FeZn(SeO3)2 (P21/c); ML-DFT-r2SCAN; electron effective mass: 5.4 mₑ
Ga<sub>2</sub>K<sub>2</sub>OP<sub>2</sub> (C2/m, No. 12); ML-DFT-r2SCAN; electron effective mass: 0.38 mₑ
SrH<sub>10</sub>C<sub>12</sub>S<sub>2</sub>O<sub>4</sub> (P3c1, No. 158); ML-r²SCAN+rVV10; electron effective mass: 3.3 mₑ
H<sub>8</sub>O<sub>8</sub>Sn<sub>16</sub>Zr (C2/c, No. 15); ML-r²SCAN+rVV10; electron effective mass: 0.60 mₑ
AlS<sub>3</sub>Sm (Pna2<sub>1</sub>, No. 33); ML-DFT-r2SCAN; electron effective mass: 1.77 mₑ
C<sub>9</sub>H<sub>9</sub>BrTe (P2<sub>1</sub>/c, No. 14); ML-r²SCAN+rVV10; electron effective mass: 2.8 mₑ
Cl<sub>2</sub>CsFr (R-3m, No. 166); ML-r²SCAN+rVV10; electron effective mass: 0.40 mₑ
Sn3(PO4)2 (P21/c); ML-DFT-r2SCAN; electron effective mass: 1.13 mₑ
BiF<sub>2</sub>O<sub>3</sub>Sr<sub>2</sub>Tl (R32, No. 155); ML-DFT-r2SCAN; electron effective mass: 0.90 mₑ
CsSnBrCl2 (I-4); ML-r²SCAN+rVV10; electron effective mass: 0.46 mₑ
SrBi4O7 (Pmn21); ML-DFT-r2SCAN; electron effective mass: 0.70 mₑ
Tl2Mo4O13 (R3); ML-DFT-r2SCAN; electron effective mass: 4.0 mₑ